At the ML-r2SCAN+rVV10 level, monoclinic C$_{14}$H$_{12}$O$_{10}$Si$_{2}$S$_{2}$ [P2$_{1}$/c] shows an effective mass (holes) of 5.7 m0. According to ML-DFT (r2SCAN), triclinic Ag$_{3}$Sc$_{3}$TeSe$_{2}$S$_{2}$O [P$\bar{1}$] has an effective mass (holes) of 0.54 m0. At the ML-DFT (r2SCAN) level, rhombohedral K$_{3}$InO$_{6}$H$_{6}$ [R$\bar{3}$c] shows an effective mass (holes) of 8.8 m0. According to ML-r2SCAN+U, triclinic Co$_{3}$Mg$_{2}$O$_{8}$ [P$\bar{1}$] has an effective mass (holes) of 4.2 m0. According to ML-r2SCAN+rVV10, InAlSnO5 [P63mc] has an effective mass (holes) of 3.4 m0. According to ML-DFT (r2SCAN), tetragonal Al$_{12}$Ca$_{3}$Na$_{2}$Te$_{4}$P$_{12}$ [I$\bar{4}$m2] has an effective mass (holes) of 0.75 m0. At the ML-DFT (r2SCAN) level, rhombohedral Y$_{2}$H$_{4}$Te [R$\bar{3}$m] shows an effective mass (holes) of 0.250 m0. According to ML-DFT (r2SCAN), trigonal BeCoKH$_{6}$ [P312] has an effective mass (holes) of 23.5 m0.